ML-r2SCAN+U predicts that Sc2Cr3Co5H10O20 (space group C2/c) has an energy offset of the next same-spin conduction band of 0.01 eV. ML-DFT-r2SCAN gives YLi4N5 (space group Immm) a B/G of 1.47.